Machine-learning estimates, not calculations

Crystal  Symmetry  System  Functional  E_b ((W_{Hf}-W_{Hf})^-2 formed from W_{Hf}^-1 + W_{Hf}^-1, isolated defects minus complex) [eV]
orthorhombic HfO2  Pca21  tungsten-tungsten pair (W_{Hf}–W_{Hf})  ML-HSE06 hybrid DFT  0.36